- Sb10Si14Te43Se33 glass: ML-r²SCAN (remark: a learned potential made the glass) low-frequency dielectric constant 17.5
- 69.3SiO2–23.5Al2O3–7.2Ta2O5 glass (mol%): ML-r²SCAN (remark: a learned potential made the glass) estimated Eg including tail states 4.00 eV
- ScSn2/Ga2AsSb (001) stack: ML-r²SCAN specific interface energy γi 0.07 J/m2
- LuBiO3 (Pnma, orthorhombic), Pb at the Bi position: ML-r2SCAN with HSE06 band edges (remark: further charges may be stable) (0/-1) acceptor level above the valence band 0.85 eV
- CsSnSeS2 (P-1), (100) surface, from the bulk band edges: ML-HSE ionization potential 5.37 eV
- V2OCl4 (C2/m): ML-GW (G0W0@r2SCAN) estimated band gap 2.08 eV
- CaSnCl6 (R-3, rhombohedral): ML-r2SCAN+rVV10 K0 16.8 GPa
- NdAlO3 perovskite (R-3c, rhombohedral): ML-r2SCAN, quasi-harmonic to first order mean linear thermal expansion coefficient at 300 K from r2SCAN 7.8 ×10⁻⁶ K⁻¹
- MgSe/Hg0.125Mg0.875S on GaAs(001): ML-HSE06 + SOC (remark: this method failed a lab check) electron barrier from MgSe into Hg0.125Mg0.875S -0.51 eV
- copper (001)/aluminum fluoride (10−10) (rhombohedral trifluoride type) interface: ML-r2SCAN+rVV10 with HSE06 band edges n-type barrier height 2.31 eV
- platinum (111)/ditantalum silicide (101) (CuAl2 type) interface: ML-r2SCAN+rVV10 (remark: this method failed a lab check) separation work 5.26 J/m2
- P-3m1 Ge2Sb2Te5(0001) on P41212 TeO2(110): ML-r2SCAN+rVV10 with HSE06 band edges hole barrier from Ge2Sb2Te5 into TeO2 1.53 eV
- ordered AuIn0.5Al0.5 (R-3m, rhombohedral), (01-12) surface plane: ML-r²SCAN electron work function 4.39 eV
- ordered Mg4Si2.5Sn2.5Ni6O20 (P1, triclinic): ML-HSE estimated band gap 4.11 eV
- Mg5PaCrN6 (Immm, orthorhombic): ML-r²SCAN shear elastic modulus 102 GPa
- largely disordered Ni3Zr gate on amorphous zirconia, with 4.5 O/nm² at the interface: ML-r²SCAN (remark: a learned potential made the glass; this method failed a lab check) EWF 3.92 eV